Estimates from a network trained on simulations for materials that may not exist (not calculations):

Within ML-r2SCAN+rVV10 with HSE06 band edges, I4/mmm KAgO(110)/R-3m RbLuO2(0001), lattice match 2 is found to have a valence-band offset (KAgO minus RbLuO2) of -1.2 eV. SiO2-Y2O3-B2O3-Al2O3 glass (molar ratio 61.1:13.9:13.2:11.8) was studied in ML-r2SCAN+rVV10 (remark: a learned potential made the glass), where its dens. equals 3.0 g/cm³. NdB (210) (space group No. 62) was studied in ML-BEEF-vdW, on RPBE's structures, where its ΔE_ads of H* (DFT, BEEF-vdW) equals -0.8 eV. Pb3Sc2F12 (space group P-1) was studied in ML-HSE, where its estimated band gap equals 6.5 eV. In2O3-GeO2-Al2O3 glass (molar ratio 51.2:40:8.8) was studied in ML-r2SCAN+rVV10 (remark: a learned potential made the glass), where its ΔE_form equals -1.9 eV per atom. Within ML-r2SCAN+rVV10 with HSE06 band edges, C2/m Sb2AsS2(20-1) on Pm-3m LaAlO3(110) is found to have a valence-band offset (Sb2AsS2 minus LaAlO3) of 3.1 eV. Within ML-r2SCAN+rVV10, As47Te47Sn6 glass (remark: a learned potential made the glass) is found to have a dens. of 5.4 g/cm³. Within ML-r2SCAN+U, with HSE06's ε∞, perovskite ErVO3 is found to have a static εr of 17. Within ML-r2SCAN+rVV10 with HSE06 band edges, P2_1/c Ca3WO6(001)/Pm-3m CsCl(110), lattice match 2 is found to have a valence-band offset (Ca3WO6 minus CsCl) of 0.7 eV. the P6/mmm YGa2(11-20)/R-3m PtTe(0001) interface was studied in ML-r2SCAN+rVV10 (remark: this method failed a lab check), where its ideal work of separation (W_sep) equals 1.2 J/m2. the Ga0.4375In0.5625As/In0.75Ga0.25As0.3125P0.6875 interface, pseudomorphic on AlP0.4375Sb0.5625(001) was studied in ML-HSE06 with spin–orbit coupling (remark: this method failed a lab check), where its conduction-band offset (In0.75Ga0.25As0.3125P0.6875 minus In0.5625Ga0.4375As) equals 0.2 eV. Within ML-r²SCAN, Cd3In2S6 (001) (space group No. 10) is found to have an E_vac − E_VBM of 6.4 eV.